Rough figures, taken from calculations and perturbed at random

{"compound": "alpha-SnO", "space_group": "P4/nmm", "system": "nearest-neighbor pair of Na on the Sn site and In replacing a Sn atom", "method": "approximate HSE06", "distance of the 0/-2 level below the conduction band [eV]": 0.52}
{"compound": "monoclinic HfO2", "space_group": "P21/c", "system": "F on O's site next to Si on Hf's site", "method": "approximate HSE06", "binding energy (positive if they attract) (F_O(+1) + Si_Hf(-1) → F_O–Si_Hf(0)) [eV]": 0.43}
{"compound": "β-Si3N4", "space_group": "P63/m", "system": "first-neighbour pair formed by the Ge_Si substitutional defect and one Ti atom in place of a host Si atom", "method": "approximate HSE06", "thermodynamic 0/-1 level above the valence band [eV]": 3.49}
{"compound": "monoclinic ZrO2", "space_group": "P21/c", "system": "F atom occupying an O site next to F on the O site", "method": "approximate HSE06", "binding energy with the Fermi level at the host's own trapped hole's level [eV]": -0.39}
{"compound": "HfZrO4", "space_group": "Pc", "system": "nearest-neighbour configuration of F on the O sublattice and O at an interstitial site, an ordered alloy", "method": "approximate HSE06", "remark": "the host may rearrange around F_O–O_i(+2)", "binding energy (attraction positive) for F_O(+1) + O_i(+1) → F_O–O_i(+2) [eV]": 0.14}
{"compound": "4H-SiC", "system": "complex of a Ga atom occupying a Si site and an extra, interstitial C atom", "method": "approximate HSE06", "charge-conserving binding energy for Ga_Si(-1) + C_i(+1) → Ga_Si–C_i(0) [eV]": 1.01}
{"compound": "alpha-Al2O3", "space_group": "R-3c", "system": "Ga on the Al sublattice as a nearest neighbour of C occupying one O site", "method": "approximate HSE06", "+3/+2 level relative to the VBM [eV]": 2.22}
{"compound": "InGaZnO4", "space_group": "P2/m", "system": "nearest-neighbor pair of a H interstitial and Zn replacing a Ga atom, an ordered alloy", "method": "approximate HSE06", "fixed-charge binding energy for Zn_Ga(0) + H_i(+1) → Zn_Ga–H_i(+1) [eV]": 0.33}
{"compound": "silicon", "system": "-1 state of B on the Si site paired with a Si vacancy, unpaired electrons: 2", "method": "approximate HSE06", "migration barrier (in all three dimensions) [eV]": 2.53}
{"compound": "InP (indium(III) phosphide)", "system": "diffusion of interstitial vanadium, 2+ charge state, unpaired electrons: 3", "method": "approximate r2SCAN", "migration barrier for 3D percolation [eV]": 1.17}
{"compound": "rhombohedral LaAlO3", "system": "Fe on interstitial sites in the 0 charge state", "method": "approximate r2SCAN", "remark": "At the highest saddle the closed shell isn't the lowest electronic state; If the spin changes on the way, to 2 unpaired electrons, the barrier in r2SCAN could be as low as 1.96 eV; If the spin changes on the way, to 2 unpaired electrons, the barrier in HSE06 could be as low as 1.80 eV", "energy barrier for diffusion (excluding formation) (in all three dimensions) [eV]": 2.55}
{"compound": "wurtzite AlN", "system": "Ca on Al's site next to a vacancy of Al", "method": "approximate HSE06", "remark": "Ca_Al–v_Al can rearrange into a lower defect", "ε(-2/-3) above the valence band maximum [eV]": 2.67}
{"compound": "bulk 2H-MoS2", "system": "Nb on Mo's site next to Se on S's site", "method": "approximate HSE06", "binding energy of the -1 complex [eV]": -0.09}
{"compound": "α-quartz SiO2", "space_group": "P3221", "system": "F substituting for O paired with the Ge-on-Si substitution at nearest-neighbour distance", "method": "approximate HSE06", "remark": "the host may rearrange around F_O(0)", "binding energy (positive if they attract) (F_O(0) + Ge_Si(0) → F_O–Ge_Si(0)) [eV]": 1.37}
{"compound": "bixbyite In2O3", "system": "C_O-F_O complex", "method": "approximate HSE06", "E_B (neutral) [eV]": 0.78}
{"compound": "cuprite Cu2O", "system": "N_O substitutional defect adjacent to the Zn-on-Cu substitution", "method": "approximate HSE06", "binding energy (Fermi level at mid-gap) [eV]": 0.92}